Wherever a method is named below, the value is a machine-learned estimate of what it would give, not a calculation or measurement. Some random noise has been added.

This section concerns the defect in diamond cubic elemental silicon (No. 227) made by adding platinum at an interstitial site to a dopant-vacancy complex of composition Se4V, whose attachment energy (one extra neutral interstitial joining a neutral cluster, positive if bound) in ML-predicted HSE06 is about 0.4 eV.
Within the ML-predicted r²SCAN+rVV10 approximation, the relaxed separation energy per unit area for a layer of RuAl(110) on a substrate of VC(001) (rock salt type) with 2.6 atoms of fluorine per square nanometre sandwiched between them (remark: this method has passed no lab check, and failed one on pairs that react) takes the value 1.9 J/m2.
Method: ML-predicted HSE06; property: complex binding energy (energy released on pairing) for neutral pair from neutral constituents; structure: a defect pair of a vanadium dopant on a Si site and a Br dopant on a Ge site in zincblende SiGe (ordered alloy structure); value: about 1.6 eV.
For the association energy for neutral pair from neutral constituents (isolated defects minus complex) for substitutional Cd on the Zn site neighboring interstitial B in cubic zinc telluride (F-43m), the ML-predicted HSE06 value is 0.8 eV.
Note on Se at the As position neighboring Sc at the Ga position in CuAu-I ordered In0.5Ga0.5As (P-4m2, No. 115, chemically ordered alloy): pairing energy (neutral defects, energy cost of separating the pair) with ML-predicted HSE06 is about 0.8 eV.
Note on the complex formed by an Al substitutional on Ca and a Te substitutional on F in fluorite CaF2: binding energy of the complex for neutral pair from neutral constituents (positive if bound) with ML-predicted HSE06 is 6.01 eV.
